formula & method & VBO (BaS$_3$ relative to CaMg$_2$As$_2$) [eV] \\
\hline
CaMg$_2$As$_2$ (10$\bar{1}$1) [P$\bar{3}$m1] covered by BaS$_3$ (101) [P$\bar{4}$2$_1$m] & ML-r2SCAN+rVV10 with HSE06 band edges & -1.31 \\